Machine-learning estimates, not calculations

Compound & Case & Theory & Binding energy for all-neutral constituents [eV] \\
\hline
α-Al2O3 & Cl_i-Ni_i pair & surrogate HSE06 & 1.06 \\